Estimated by a model fitted to DFT

alpha-quartz SiO2 (P3221), Cu_Si-Ga_Si pair; ML-HSE06; fixed-charge binding energy for Cu_Si(-1) + Ga_Si(-1) → Cu_Si–Ga_Si(-2): -0.19 eV
3C-SiC, nearest-neighbor pair of S in place of one Si atom and substitutional Cl on the C sublattice; ML-HSE06; binding energy (positive if they attract) (Cl_C(+1) + S_Si(0) → Cl_C–S_Si(+1)): 2.05 eV